A fitted model's guesses for real and hypothetical materials (not first-principles results).

ZnTaO$_3$F [P-1], Li dopant on a Zn site
functional: ML-r2SCAN with HSE06 band edges
remark: further charges may be stable
acceptor ionization energy (0/−): 1.3 eV

SrBiO$_2$Br [Cmcm], Ca dopant on a Bi site
functional: ML-DD-RSH-CAM
remark: further charges may be stable
acceptor ionization energy (0/−): 1.5 eV

magnesium metagermanate [Pbca], Li dopant on a Mg site
functional: ML-HSE06 hybrid DFT
remark: further charges may be stable
acceptor ionization energy (0/−): 1.1 eV

RaCuScS$_3$ [Cmcm], Sc antisite on the S site
functional: ML-r2SCAN with HSE06 band edges
remark: further charges may be stable
acceptor ionization energy (0/−): 1.6 eV